# Neural-network predictions for possibly hypothetical materials (not first-principles results)

We ran ML-r2SCAN+U on La<sub>2</sub>CFeO<sub>6</sub> [C2/m, monoclinic] and found that its distance to the next valence band of its spin is 1.12 eV.

We ran ML-r2SCAN+U on Cd<sub>7</sub>MnTi<sub>8</sub>O<sub>22</sub> [P1, triclinic] and found that its distance to the next valence band of its spin is 0.22 eV.